{"compound": "Ni3Zn2In", "space_group": "P4/mmm", "system": "(001) surface", "method": "ML-r²SCAN", "specific surface energy [J/m^2]": 1.50}
{"compound": "Sr3Ca5Zn2", "space_group": "P4/mbm", "method": "ML-r²SCAN", "predicted band gap [eV]": 0.00}
{"compound": "triclinic BaGeIn₂Se₆", "space_group": "P1", "method": "ML-r²SCAN", "hole eff. mass [m_e]": 1.25}
{"compound": "VB(111)/Mo(110) interface", "method": "ML-r²SCAN+rVV10", "remark": "this method failed a lab check", "separation work [J/m^2]": 5.39}
{"compound": "monoclinic lead pyrotantalate (Pb₂Ta₂O₇)", "space_group": "C2", "system": "Ta–Pb exchange defect, charge: 0", "method": "ML-r²SCAN+U", "antisite pair formation energy (nearby sites) [eV]": 3.02}
{"compound": "Ca6AlP5", "space_group": "P63/mcm", "method": "ML-r²SCANh", "enthalpy of formation [eV per atom]": -1.31}
{"compound": "orthorhombic NbOsPd", "space_group": "Ima2", "method": "ML-r²SCAN, quasi-harmonic to first order", "r2SCAN-calculated average linear thermal expansivity at room temperature [ppm/°C]": 7.4}
{"compound": "tetragonal Hf₂ReO₂(110) surface", "space_group": "I4/mmm", "method": "ML-r²SCAN", "specific surface energy [J/m^2]": 1.72}
{"compound": "CoC8H12S4", "space_group": "P-1", "method": "ML-r²SCAN+rVV10", "electron band mass [m_e]": 7.2}
{"compound": "triclinic Hf₃SnO₈", "space_group": "P1̄", "method": "ML-r²SCAN", "average linear thermal expansion coefficient at room temperature [ppm/°C]": 5.6}
{"compound": "β-In₀.₅Ga₁.₅O₃/β-Al₀.₅Ga₁.₅O₃ heterojunction, strained to β-Ga₂O₃ (2̄01)", "method": "an ML model of a dielectric-dependent hybrid + spin-orbit coupling", "remark": "this method failed a lab check", "band offset VBM(β-In₀.₅Ga₁.₅O₃) − VBM(β-Al₀.₅Ga₁.₅O₃) [eV]": 0.32}
{"compound": "amorphous Te₄₆Ge₂₉Ag₂₃Sb₂", "method": "ML-r²SCAN+rVV10", "remark": "a learned potential made the glass", "density ρ [g/cm³]": 6.35}
{"compound": "amorphous Sb₅₅Se₄₅", "method": "ML-r²SCAN+rVV10", "remark": "a learned potential made the glass", "Young's modulus E [GPa]": 23.2}
{"compound": "amorphous Si58Ta42 oxynitride with 28% N", "method": "an ML model of a learned potential", "density ρ [g/cm³]": 4.74}
{"compound": "amorphous TiO₂-CaO (molar ratio 56:44)", "method": "ML-r²SCAN+rVV10", "remark": "a learned potential made the glass", "Young's modulus E [GPa]": 94}
{"compound": "triclinic Na₃PuSc₃GeTeS₈", "space_group": "P1̄", "method": "ML-r²SCAN+rVV10", "mean κ_lat at room temperature with no phonon–isotope scattering (r2SCAN phonon BTE) [W m⁻¹ K⁻¹]": 1.49}
{"compound": "ScSr3Zn4", "space_group": "P4/mmm", "method": "ML-r²SCAN", "shear modulus G [GPa]": 23.9}
{"compound": "orthorhombic Na₃AgO₂", "space_group": "Ibam", "system": "Mg_{Na}", "method": "ML-r²SCAN with HSE06 band edges", "remark": "further charges may be stable", "ε(+/0) − Ev [eV]": 2.03}
{"compound": "Sn-ended SrSnO₃(010)/Cr(110) interface", "method": "ML-r²SCAN+rVV10 with HSE06 band edges", "n-type Schottky barrier height [eV]": 0.17}
{"compound": "monoclinic TaSb₂(201̄)/cubic ZrO₂(111)", "method": "ML-r²SCAN+rVV10", "remark": "this method failed a lab check", "ideal work of separation (W_sep) [J/m^2]": 0.52}
{"compound": "hexagonal Hf(101̄0)/BaMgO₂(0001) (P3₁21) interface", "method": "ML-r²SCAN+rVV10 with HSE06 band edges", "remark": "this method failed a lab check", "n-type Schottky barrier height [eV]": 0.81}
{"compound": "rhombohedral AgSr₂IO₆", "space_group": "R3", "method": "ML-r²SCAN", "enthalpy of formation [eV per atom]": -1.61}
{"compound": "trigonal MoAs₂Se₂", "space_group": "P3m1", "system": "temperature: 300", "method": "ML-r²SCAN+rVV10", "mean κ_lat at room temperature with no phonon–isotope scattering (r2SCAN phonon BTE) [W m⁻¹ K⁻¹]": 20.8}
{"compound": "rhombohedral HgCd₄Se₅", "space_group": "R3m", "method": "ML-r²SCAN and r²SCAN+rVV10", "total (electronic + ionic) dielectric constant": 12.5}
{"compound": "Fe₇₅B₁₃Si₁₂ glass", "method": "ML-r²SCAN", "remark": "a learned potential made the glass", "formation energy per atom (E_form) [eV per atom]": -0.03}
{"compound": "I-42d CuGaS2(110) on F-43m LuNiSb(100)", "method": "ML-r²SCAN+rVV10 with HSE06 band edges", "band offset VBM(CuGaS₂) − VBM(LuNiSb) [eV]": -1.07}
{"compound": "orthorhombic TaVCoPt(010) surface", "space_group": "Pmmm", "method": "ML-GGA-PBEsol", "WF [eV]": 4.65}
{"compound": "cubic Au₃Zn(111) surface", "space_group": "Pm3̄m", "method": "ML-r²SCAN", "specific surface energy [J/m^2]": 0.80}
{"compound": "orthorhombic CoB(001)/hexagonal K₃As(0001) interface, lattice match 2", "method": "ML-r²SCAN+rVV10 with HSE06 band edges", "remark": "this method failed a lab check", "n-type Schottky barrier height [eV]": -0.07}
{"compound": "α-cristobalite-type SiO₂(101)/NiAl(110) interface", "method": "ML-r²SCAN+rVV10 with HSE06 band edges", "n-type Schottky barrier height [eV]": 3.93}
{"compound": "Mg8Pd7Bi", "space_group": "P4/mmm", "system": "(001) surface", "method": "an ML model of the study of adsorption in HSE06 (starting from r²SCAN's structures)", "E_ads(N) from HSE06 [eV]": 1.14}
{"compound": "hexagonal TiBeY(112̄8) surface", "space_group": "P6₃/mmc", "method": "ML-r²SCAN", "WF [eV]": 3.22}